Predictions of a model fitted to DFT for real and hypothetical materials:

Q: What does ML-HSE06 give for NaIO4·H2O (C2/c)?
A: The predicted band gap is 4.28 eV.

Task: estimate the ML-HSE06 result for Fr3K3Sr2F16 (P1).
Answer: predicted band gap 2.87 eV

Q: What does ML-DD-r2SCANH with spin-orbit coupling give for CsNa2PSe4 (I-42m)?
A: The predicted band gap is 3.49 eV.

Q: What does ML-HSE06 give for ScSn3P3 (C2/m)?
A: The predicted band gap is 0.00 eV.

Q: What does ML-HSE06 give for Ba3AlGeSe5 (P1)?
A: The predicted band gap is 1.65 eV.

Q: What does ML-HSE06 give for Sc4CrS8 (Amm2)?
A: The predicted band gap is 0.05 eV.

Task: estimate the ML-HSE06 result for Mg2NiSeO6 (C2/c).
Answer: predicted band gap 3.40 eV

Q: What does ML-HSE06+D3 give for CaNdTeI (Pmma) (remark: 4f levels left out)?
A: The predicted band gap is 0.00 eV.

Task: estimate the ML-HSE06 result for Pt2VS6 (P21/m).
Answer: predicted band gap 0.80 eV

Q: What does ML-HSE06 give for PaRbH2I4 (I-42d)?
A: The predicted band gap is 2.93 eV.

Task: estimate the ML-HSE06 result for CaTaOF5 (Pmmn).
Answer: predicted band gap 6.60 eV

Q: What does ML-HSE06 give for C10I22Cl4Cd2N2 (P21/c)?
A: The predicted band gap is 2.88 eV.

Q: What does ML-GW (G₀W₀@r2SCAN) give for ErBi2O4Cl (P-42m) (remark: 4f levels left out)?
A: The predicted band gap is 2.89 eV.

Q: What does ML-HSE06 give for MgCdTe2 (P3m1)?
A: The predicted band gap is 2.19 eV.

Q: What does ML-HSE06 give for SrOsF6 (P2/c)?
A: The predicted band gap is 2.43 eV.

Task: estimate the ML-HSE06 result for Co2O(CO3)2 (C2).
Answer: predicted band gap 3.08 eV

Task: estimate the ML-HSE06 result for CaMoO4 (calcium molybdenum oxide) (C2/m).
Answer: predicted band gap 5.53 eV

Task: estimate the ML-HSE06 with spin-orbit coupling result for PrZn10P13 (P-6c2) (remark: 4f levels left out).
Answer: predicted band gap 1.10 eV

Q: What does ML-HSE06+D3 give for CuAlGa2P4 (I-42m)?
A: The predicted band gap is 0.00 eV.

Task: estimate the ML-HSE06 result for Ti3Cu4Ir3Pt (P4/mmm).
Answer: predicted band gap 0.00 eV

Q: What does ML-HSE06 give for La4SnSb2S (I4/m)?
A: The predicted band gap is 0.00 eV.

Q: What does ML-HSE06 give for Sr2AlPO6 (Fmmm)?
A: The predicted band gap is 5.45 eV.

Task: estimate the ML-HSE06 result for Pb16HgZr15O48 (P1).
Answer: predicted band gap 2.23 eV

Task: estimate the ML-HSE06 result for B5As3S3 (Pna21).
Answer: predicted band gap 2.14 eV

Q: What does ML-HSE06 give for BaCu2AgS3 (P3m1)?
A: The predicted band gap is 0.00 eV.

Task: estimate the ML-G0W0 with spin-orbit coupling result for Rb2Sc(HPO3)2Br (P-3m1).
Answer: predicted band gap 7.75 eV

Q: What does ML-HSE06 give for SnCl2 (tin dichloride) (Fm-3m)?
A: The predicted band gap is 3.47 eV.

Q: What does an ML model of an optimally tuned hybrid with spin-orbit coupling give for HfNb2O7 (P-1)?
A: The predicted band gap is 4.64 eV.

Q: What does ML-HSE06 give for Ba4Bi2O9 (Imma)?
A: The predicted band gap is 2.22 eV.

Task: estimate the ML-HSE06 result for AgPS2 (C2/c).
Answer: predicted band gap 2.39 eV

Task: estimate the ML-GW (G₀W₀@r2SCAN) result for NaSbS2 (sodium metathioantimonite) (R-3m).
Answer: predicted band gap 1.64 eV

Q: What does ML-HSE06 give for CsK3Sn2Br8 (Pm)?
A: The predicted band gap is 2.95 eV.